Estimates from a network trained on simulations for possibly hypothetical materials

When C₁₁H₁₄BrNO₃ (P2₁) is calculated with ML-r2SCAN+rVV10, the effective hole mass for density of states calculations is 9.6 mₑ.

When UCs₂RbCl₆ (R3) is calculated with ML-r2SCAN+U, the effective hole mass for density of states calculations is 32.0 mₑ.

When Sn₂Zn₂₀Ge₃S₃₀ (Ama2) is calculated with ML-r²SCAN, the effective hole mass for density of states calculations is 2.18 mₑ.

When Ga₂In₂ZnBaS₈ (C2) is calculated with ML-r²SCAN, the effective hole mass for density of states calculations is 2.27 mₑ.

We ran ML-r2SCAN+rVV10 on Cu₂AsWN₂F₁₄ (P2₁2₁2₁) and found that its effective hole mass for density of states calculations is 14.2 mₑ.

We ran ML-r2SCAN+rVV10 on SnCd₁₂Ba₄Sb₇P₉ (P4₂/nmc) and found that its effective hole mass for density of states calculations is 1.27 mₑ.

We ran ML-r2SCAN+rVV10 on Sn₂AsPO₆F₂ (Pnma) and found that its effective hole mass for density of states calculations is 2.95 mₑ.

We ran ML-r2SCAN+rVV10 on Cs2ScSbTe (Iba2) and found that its effective hole mass for density of states calculations is 1.77 mₑ.

We ran ML-r2SCAN+U on Ni₆Zn₄MgO₁₆ (Cm) and found that its effective hole mass for density of states calculations is 3.85 mₑ.

We ran ML-r2SCAN+rVV10 on NaCs₂SbCl₆ (I4/m) and found that its effective hole mass for density of states calculations is 5.8 mₑ.

When SnPb₂F₈ (C2/m) is calculated with ML-r²SCAN, the effective hole mass for density of states calculations is 5.1 mₑ.

When InTlRb₂Te₄ (I-42m) is calculated with ML-r2SCAN+rVV10, the effective hole mass for density of states calculations is 1.87 mₑ.

We ran ML-r2SCAN+rVV10 on ClOF₈P (Pna2₁) and found that its effective hole mass for density of states calculations is 23.5 mₑ.

We ran ML-r2SCAN+rVV10 on Bi₂Cl₂OF₂ (P2₁) and found that its effective hole mass for density of states calculations is 5.7 mₑ.

When WCuTi₃Mg₆O₁₆ (P-4) is calculated with ML-r²SCAN, the effective hole mass for density of states calculations is 8.7 mₑ.

When TaMnSr₂O₆ (P1) is calculated with ML-r2SCAN+U, the effective hole mass for density of states calculations is 1.90 mₑ.